Estimated by a model fitted to DFT

{"formula": "orthorhombic CrB(010) deposited on orthorhombic Al4CO4(010)", "xc": "estimated r²SCAN+rVV10", "remark": "this method failed a lab check: work of separation", "work of separation [J/m²]": 1.5}
{"formula": "hexagonal Pt2B(0001) deposited on 1T-PtTe2(0001)", "xc": "estimated r²SCAN+rVV10", "work of separation [J/m²]": 1.8}
{"formula": "hexagonal Tm(0001) deposited on trigonal Ti2O(01-11)", "xc": "estimated r²SCAN+rVV10", "work of separation [J/m²]": 2.7}
{"formula": "cubic FeRh(111) deposited on rhombohedral RbLaS2(0001)", "xc": "estimated r²SCAN+rVV10", "remark": "this method failed a lab check: work of separation", "work of separation [J/m²]": 0.4}